We used a machine-learned model to estimate what the named method would give for every value below; these are not calculations or measurements. Some random noise has been added.

Modelling the amorphous In0.8Nb0.2O1.7/Si(001) interface with As on the Si sublattice (remark: an idealized interface; a learned potential made the glass) with ML-estimated r2SCAN, one finds that the bulk-to-interface segregation energy is -0.55 eV.
In the case of a vacant site bordered by two C and one Si in substitutional positions in germanium, the total neutral-cluster binding energy from ML-estimated HSE06 is 0.1 eV.
Modelling the first-neighbour pair formed by one Cr atom in place of a host Ge atom and the F-on-Si substitution in SiGe (F-43m) with ML-estimated HSE06, one finds that the neutral complex binding energy is about 2.1 eV.
The dopant segregation energy for a single Na interstitial sitting between the Pd film and the Si(111) surface (remark: an idealized interface), according to ML-estimated r2SCAN, is -1.91 eV.
Q: What is the ML-estimated r2SCAN relaxed separation energy per unit area for Au(001) bonded to scheelite-type HfGeO4(001) with 5.1 atoms/nm² of S in between (remark: not checked against measurements)? A: about 0.2 J/m².
We consider Zr occupying one Si site immediately neighbouring the Pt-on-Si substitution in Si (Fd-3m), for which the ML-estimated HSE06 pair binding energy (neutral charge states, negative if unbound) is about 1.68 eV.
The value we adopt for the ML-estimated HSE06 attachment energy (one extra neutral interstitial joining a neutral cluster, positive if bound) of the defect in Ge (Fd-3m) made by adding one Ru atom in an interstitial position to the vacancy-centred Mg4V cluster is 2.5 eV.
In the ML-estimated r2SCAN description of the TiN/Si(111) heterointerface hosting one N atom in an interstitial position (remark: an idealized interface), the segregation energy per atom (most stable interface position minus a position inside the semiconductor) is -2.33 eV.
As for an interstitial Hf atom at the boundary between SiGe(001) and a film of IrSi (remark: an idealized interface), the minimum segregation energy (interface minus semiconductor interior, at the most favourable site) with ML-estimated r2SCAN comes out at -2.41 eV.
Property: pair binding strength (energy by which the neutral pair lies below its separate neutral constituents); system: Cd occupying one Be site next to a single P atom replacing Be in BeO (P63mc); ML-estimated HSE06 value: 1.5 eV.
System: zinc-blende ZnTe containing O substituting for Te and Sb on the Te sublattice as nearest neighbours (remark: all defects neutral); functional: ML-estimated HSE06; pair binding energy: -0.1 eV.
Property: pairing energy (isolated neutral defects minus neutral pair, positive if bound); system: a defect pair in rock-salt MgO with an extra H atom between lattice sites next to As on the O sublattice; ML-estimated HSE06 value: about 4.96 eV.
Question: For Sn(100) in contact with Li3PO4(110) (lithiophosphate structure) across an interface containing C at 11.3 atoms per nm² (remark: this method failed a lab check: a work of adhesion's change between two substrates), what is the relaxed separation work (lower of the values for leaving the impurity on the film or on the substrate) in ML-estimated r2SCAN+rVV10? Answer: 0.5 J/m2.
The ML-estimated HSE06 functional places the pairwise binding energy for interstitial Ti and Nb at a site normally held by Ge in adjacent positions in the germanium lattice (remark: all defects neutral) at 2.0 eV.
In the ML-estimated r2SCAN description of the Bi_Si substitutional defect at the junction of ScSi (CrB type) and SiGe(001) (remark: an idealized interface), the best-site segregation energy is -1.3 eV.
